Surrogate-model predictions

When interstitial C next to substitutional Pd in diamond cubic elemental silicon is calculated with ML-predicted HSE06, the E_b (energy cost of separating the pair) for neutral defects is 1.6 eV.
When interstitial vanadium next to Sn incorporated on the Hf sublattice in monoclinic hafnium(IV) oxide is calculated with ML-predicted HSE06, the E_b (energy cost of separating the pair) for (Sn_{Hf}–vanadium_{i})^2+ from Sn_{Hf}^0 + vanadium_{i}^2+ is 0.25 eV.
When a Si monovacancy next to Zn incorporated on the Si sublattice in α-quartz silicon(IV) oxide is calculated with ML-predicted HSE06, the E_b (energy cost of separating the pair) for neutral defects is 2.68 eV.
We ran estimated HSE06 on N incorporated on the As sublattice next to Ge incorporated on the In sublattice in CuAu-type As2GaIn (modeled as an ordered alloy) and found that its E_b (energy cost of separating the pair) for Fermi level in the middle of the gap is -0.27 eV.
We ran estimated HSE06 on Nb incorporated on the W sublattice next to Be incorporated on the W sublattice in tungstenite (tungsten(IV) sulfide) (P63/mmc) and found that its E_b (energy cost of separating the pair) for (Be_{W}–Nb_{W})^3- from Be_{W}^2- + Nb_{W}^- is -1.07 eV.
When Zr incorporated on the Al sublattice next to Cd incorporated on the Al sublattice in α-aluminum(III) oxide is calculated with ML-HSE06, the E_b (energy cost of separating the pair) for neutral defects is 5.81 eV.
We ran ML-predicted HSE06 on In incorporated on the C sublattice next to Ga incorporated on the Si sublattice in 4H-carborundum and found that its E_b (energy cost of separating the pair) for (Ga_{Si}–In_{C})^0 from Ga_{Si}^- + In_{C}^+ is 0.98 eV.
When Ge on Sn's site next to S on O's site in rutile SnO2 (P42/mnm) is calculated with ML-predicted HSE06, the E_b (energy cost of separating the pair) for (Ge_{Sn}–S_{O})^6+ from Ge_{Sn}^0 + S_{O}^6+ is 0.99 eV.